Calculated results with some random noise added

## m-HfO2, complex of S in place of one O atom and S on the O site
approximate HSE06 results
remark: a level of S_O–S_O may be missing
binding energy evaluated at the conduction band's bottom: 0.85 eV